- ZnSb (space group Pbca), Ge on Sb's site: ML-r²SCAN with HSE06 band edges (remark: further charges may be stable) ε(0/−1) − E_v 0.0 eV
- AgCd2InSe4 (space group I-42m), Mg on In's site: ML-HSE06 (remark: further charges may be stable) ε(0/−1) − E_v 0.0 eV